# Predictions of a model fitted to DFT

According to ML-r²SCAN, quasi-harmonic to first order, BaGe4Se9 (P2/c) has a mean linear thermal expansion at 300 K by r2SCAN of 14.6 10⁻⁶/K.
At the ML-HSE06+SOC level, the Ga0.8125Al0.1875Sb–CdTe0.3125S0.6875 heterointerface, strained to In0.625Al0.375As (001) (remark: this method failed a lab check) shows an electron barrier from the first layer into the second of -0.86 eV.
At the ML-r2SCAN level, a MgCu2/ZnS (001) stack shows an interface energy of -0.10 J/m².
According to ML-r²SCAN+rVV10, amorphous Te70La30 oxide (remark: a learned potential made the glass) has a formation energy of -1.88 eV/atom.
At the ML-r2SCAN level, Rb2Sr2MgZrNi2Bi4 (I-42d) shows an electronic permittivity by r2SCAN of 13.0.
At the ML-r²SCAN with HSE06's shift level, amorphous 66.7TiO2-29.3In2O3-4La2O3 (mol%) (remark: a learned potential made the glass; this method failed a lab check) shows an estimated Tauc gap of 3.98 eV.
According to ML-r2SCAN, the W(Bi) alloy at 400 K has a free energy of segregation to grain boundaries of -2.30 eV.
According to ML-r²SCAN and HSE06, IrZnF6 (R-3) has a static dielectric constant of 5.65.
According to ML-r²SCAN+rVV10, the (11-20) surface of Lu4Np3S (R-3m) has a work function of 3.36 eV.
At the ML-HSE06 level, the (101) face of InCuLa2O3S (P4/nmm) (from the bulk band edges) shows an ionization energy of 3.78 eV.
According to ML-HSE06, SnGaCu2P7 (P-1) has an estimated band gap of 0.94 eV.
According to ML-r²SCAN+rVV10, a neutral Au-site vacancy in BiAuK2 (Cmcm) (Au-rich) has a formation energy of 1.16 eV.